Output of a DFT surrogate for materials that may not exist (not first-principles results):

ML-r²SCAN run on crystalline Ta3VN4 deposited on Al2O3, with 4.5 O/nm² at the interface (remark: a learned potential made the glass) finished: unrelaxed work of separation = 3.68 J/m²
ML-r²SCAN+rVV10 run on orthorhombic KAuSe5 (space group Ibam, orthorhombic) finished: predicted band gap = 1.20 eV
ML-r²SCAN+rVV10 with HSE06 band edges run on P2/c MgWO4(11-1) on Fm-3m Mg2Ge(110) finished: valence offset (film less substrate) = -4.47 eV
ML-HSE run on Sr2Sn (space group Pnma), Si on Sr's site (remark: further charges may be stable) finished: transition level above valence band (0/-1) = 0.52 eV
ML-r²SCAN, quasi-harmonic to first order run on orthorhombic ScGe3 (space group Cmcm, orthorhombic) finished: mean linear thermal expansion at 300 K by r2SCAN = 14.4 10⁻⁶/K
ML-r²SCAN+rVV10 run on orthorhombic RhOBr (space group Pmmn, orthorhombic), at a temperature of 300 K finished: isotopically pure lattice thermal conductivity = 32.2 W/(m K)
ML-r²SCAN+rVV10 run on monoclinic B14H18C14Br3N4Cl3 (space group C2/m, monoclinic) finished: bulk modulus = 31.6 GPa
ML-r²SCAN run on monoclinic SnPt2Ge2 (space group C2/m, monoclinic) finished: plasma frequency = 5.13 eV
ML-r²SCAN run on cubic platinum (space group Fm-3m, cubic), dilute solid solution of selenium finished: heat of solution from its element = 1.38 eV
ML-r²SCAN+rVV10 and HSE06 run on monoclinic AsSeCl (space group P21/c, monoclinic) finished: electronic permittivity = 5.91
ML-r²SCAN+U run on Cs6Co2O5 (space group P42/mnm) (remark: without LO-TO splitting) finished: highest zone-center phonon frequency = 655 cm-1
ML-r²SCAN with HSE06 band edges run on α-Ga2O3(0001) covered by Rh3Se8 (remark: this method failed a lab check) finished: electron barrier = 2.52 eV